Predictions of a model fitted to DFT for possibly hypothetical materials (not first-principles results):

## triclinic NbSeO5 in P1, No. 1
ML-r2SCAN+rVV10 results
remark: without LO-TO splitting
highest-frequency Γ mode without LO–TO splitting: 990 cm^-1

## hexagonal Sc6Si2Al in P-62m, No. 189
ML-r²SCAN results
remark: without LO-TO splitting
highest-frequency Γ mode without LO–TO splitting: 340 cm^-1

## Pb(111)/NaTaO3(120) stack
ML-r2SCAN+rVV10 with HSE06 band edges results
n-type SBH: -0.06 eV

## orthorhombic Y6Pd5Zn in Cmmm, No. 65, (101) surface
ML-r²SCAN results
surface formation energy: 1.18 J/m2

## HfS2(0001) [P-3m1] covered by Ir(111) [Fm-3m]
ML-r2SCAN+rVV10 with HSE06 band edges results
remark: this method failed a lab check
n-type SBH: 0.30 eV

## non-crystalline Si0.44Zn0.3B0.26Ox
ML-r²SCAN results
remark: a learned potential made the glass
DC dielectric constant: 5.72

## sillenite bismuth silicon oxide, C at the Bi position (C_{Bi})
ML-r2SCAN with HSE06 band edges results
remark: further charges may be stable
transition level ε(−/0) measured from the VBM: 2.23 eV

## tetragonal ScSF in P4/nmm, No. 129, (001) surface
ML-r²SCAN results
ionization potential (IP): 7.01 eV

## Ra4AuBr5 in C2/m
ML-r2SCAN+rVV10 results
bulk modulus B_0: 19.8 GPa

## cubic Ba3SrSc2Ta2O12 in Pn-3m, No. 224
ML-HSEsol results
static dielectric constant ε_0: 48.3

## orthorhombic KTl7U2O10 in Amm2, No. 38
ML-HSE06 results
predicted energy gap: 2.61 eV

## Si2N2O(110) [Cmc21]/MnSe(100) [Fm-3m] heterostructure
ML-r2SCAN+rVV10 with HSE06 band edges results
valence band discontinuity ΔE_v (positive if higher in the film): -2.34 eV